Estimates, from a fitted model

For each compound: ML-estimated phononic thermal conductivity [W/(m K)]; ML-estimated heat of formation [eV per atom]; ML-estimated thermal conductivity k [W/(m K)]
Ba3.283Sr0.067Pr0.66Bi3: 0.77, -1.13, 0.61
Ca₂.₈Tb₁.₂Bi₃: 1.72, -1.02, 1.37
FeMn₂Zn: 11.6, -0.08, 13.1
Ag3SbB7: 7.3, 0.09, 19.0
GeBiTe3: 0.73, -0.18, 0.71
Ba0.92Os3.5Ru0.5Sb12.04: 1.86, -0.24, 1.92
GeCo₀.₂₅Ni₀.₇₅O₃: 8.2, -1.71, 4.38
Ba₆P₂Sb₆SiYb₃: 0.72, -1.16, 0.79
Ce0.0445La0.8455Fe4As12.02: 3.66, -0.38, 3.58
FePdP6: 15.7, -0.39, 9.9
IrSb2Te: 4.04, -0.41, 5.5
AsOsZr: 7.0, -0.77, 7.2
Nd₀.₈₅Fe₄Bi₀.₃₆As₁₁.₆₄ (space group Im-3): 2.62, -0.35, 2.61
Ce0.91Fe3.76Co0.24Sb11.97: 1.49, -0.23, 1.74
Li₀.₂₅Cu₀.₇₅GaTe₂: 3.69, -0.44, 2.99
AlAuSi: 8.5, -0.25, 27.2